These calculated values have been blurred a little, so none is exact.

The value we adopt for the approximate HSE06 with spin–orbit coupling hole barrier from the first layer into the second of Ge/Si0.96875Ge0.03125 on Ge(001) is 0.5 eV.
For the hole barrier of PdZn/4H-SiC(000-1) (remark: this method failed its lab check), approximate r²SCAN with HSE06 band edges yields 1.22 eV.
The entry for substitutional B on the Al or Ga site at the AlAs/GaAs(001) heterointerface (areal density 1.56 × 10¹⁴ cm⁻²) records the approximate HSE06 segregation energy (from the interior of GaAs) as -0.02 eV.
Based on approximate PBE0, the binding energy (positive if they attract) (v_O(-2) + H_i(-1) → v_O–H_i(-3)) for a vacancy of O next to interstitial H in wurtzite BeO (P63mc) is estimated at 1.2 eV.
The approximate HSE06 with spin–orbit coupling functional places the shift of the electron barrier for Sb for Si in the film (site 9, with 6 Ti and 3 Si as neighbours) at a contact of amorphous Ti0.50Si0.50 on Si, sample 1 at -0.1 eV.
If you need the transition level above valence band (-1/-2) for the F_{O}-V_{O} associate in HfSiO4 (I4_1/amd), approximate HSE06 gives about 6.64 eV.
For the interface of In0.3125Al0.6875As0.3125P0.6875 with AlAs, coherently strained to (110)-oriented GaAs, the electron barrier from the first layer into the second at the approximate HSE06 with spin–orbit coupling level of theory is about -0.06 eV.
The approximate r²SCAN with HSE06 band edges data give the hole barrier for LaZn4/AlGaN2(0001) (remark: this method failed its lab check) as 5.25 eV.
With exchange and correlation described by approximate r²SCAN+rVV10, the work of separation for HfZrO4(001) [P-1] [baddeleyite (001)] deposited on SnO(001) [P4/nmm] is 0.5 J/m².
When P42/nmc HfO2(001) on Pnma CaSnO3(010) is treated with approximate r²SCAN+rVV10 with HSE06 band edges, the valence offset (film less substrate) is 0.2 eV.
Note on the Al_{Ti}-N_{O} associate in anatase TiO2: lowest energy found relative to the nearest pair (charge -2, 4.24 Å apart) with approximate r²SCAN is -0.15 eV.
According to approximate r²SCAN, the segregation energy (from the interior of Si) for O in an interfacial interstitial site of the Ge-on-Si(111) heterostructure (areal density 1.95 × 10¹⁴ cm⁻²) equals about 0.01 eV.
For the valence offset (film less substrate) for a ZrSe3(001) [P2_1/m]/KBrO3(11-20) [R3m] junction, the approximate r²SCAN+rVV10 with HSE06 band edges value is 1.58 eV.
Within the approximate HSE06 approximation, the binding energy (positive if they attract) (Ge_Ga(+1) + Hf_Ga(+1) → Ge_Ga–Hf_Ga(+2)) for the Ge_{Ga}-Hf_{Ga} associate in β-Ga2O3 (C2/m) takes the value -0.2 eV.
According to approximate PBE0, the metastable transition level above valence band (+3/+2) for the Al_{Zr}-C_{O} associate in ordered Hf0.5Zr0.5O2 (Pc, modeled as an ordered alloy) equals about 3.9 eV.
The value we adopt for the approximate HSE06 binding energy (positive if they attract) (between neutral defects) of the Y_{La}-Zr_{La} associate in hexagonal La2O3 (P-3m1) (remark: a level of Zr_La(0) may be missing) is 0.12 eV.
